Estimates for ideal, clean interfaces

TiAl3-type NbGa3(001) on a cubic BaO(100) substrate by surrogate r2SCAN+rVV10 (remark: this method failed a lab check: work of separation) → work of separation 1.31 J/m²
trigonal TiSe2(0001) on a cubic ThN(100) substrate by surrogate r2SCAN+rVV10 → work of separation 1.85 J/m²
tetragonal GeO2(100) on a tetragonal KGa3(112) substrate by surrogate r2SCAN+rVV10 → work of separation 0.74 J/m²
fcc Cu(100) on a hexagonal Nb4AlC3(0001) substrate by surrogate r2SCAN+rVV10 → work of separation 3.97 J/m²
cubic SrO(100) on a tetragonal AgYTe2(001) substrate by surrogate r2SCAN+rVV10 → work of separation 0.71 J/m²
cubic Pd3Sn(100) on a cubic SrMg(110) substrate by surrogate r2SCAN+rVV10 → work of separation 2.83 J/m²
monoclinic ZrTe3(10-1) on a tetragonal CuGaSe2(110) substrate by surrogate r2SCAN+rVV10 (remark: this method failed a lab check: work of separation) → work of separation 0.52 J/m²
tetragonal TaAs(101) on an orthorhombic KCuO2(110) substrate by surrogate r2SCAN+rVV10 (remark: this method failed a lab check: work of separation) → work of separation 1.85 J/m²